Estimates, from a fitted model

# ML-estimated lattice constant c [Å]; ML-estimated modulus of compression [GPa]; ML-estimated Young's modulus [GPa]
K₄In₆Te₃O₂₄ [R3̄c, rhombohedral] 14.5 97 114
Na₇O [P6̄m2, hexagonal] 9.1 10.9 9.2
Nb₂GeS [P6₃/mmc, hexagonal] 12.5 156 195
CeIn₂ [P6/mmm, hexagonal] 5.3 59 82
ErMn₂Ge₂ [I4/mmm, tetragonal] 10.9 96 135
YbCo4Ge8 [I4/mmm] 9.2 133 178
TiPbPt [P6₃/mmc, hexagonal] 8.0 127 124
LaNi₄.₁Mn₀.₈₁₉Fe₀.₀₉₁ [P6/mmm, hexagonal] 5.3 120 127
Ca3Fe(BO3)3 [R-3] 10.2 118 132
MgSb₂Te₄ [R3̄m, rhombohedral] 40.1 34.8 48.4
Ge₀.₉Sn₀.₁Sb₂Te₄ [R3̄m, rhombohedral] 38.7 33.9 49.4
Li0.6La0.4TiO3 [R-3c] 15.6 156 231
BPt₂SbTi₂ [I4̄2d, tetragonal] 9.4 172 196
SmGeAg [P-62m] 4.00 89 129
K₂CaHfF₈ [I4̄, tetragonal] 8.3 46.2 54
Ho₄Ge₂Se₃O₇ [I4₁/amd, tetragonal] 9.0 114 131
Sr₂PCl [R3̄m, rhombohedral] 26.0 35.4 56
YGa₁.₉Al₀.₁ [P6/mmm, hexagonal] 4.51 75 134
LaAl₂BNi₂ [P4/mmm, tetragonal] 5.3 115 174
Nb₂B₀.₁₈₄C₀.₇₃₆ [P3̄m1, trigonal] 5.2 237 316
CeNi₂Sb₂ [I4/mmm, tetragonal] 10.9 87 113
FeGa₂.₇Al₀.₃ [P4₂/mnm, tetragonal] 6.4 99 175
YPd₂As₂ [I4/mmm, tetragonal] 9.9 107 102
Al3Se2 [P-3m1] 14.0 43.3 67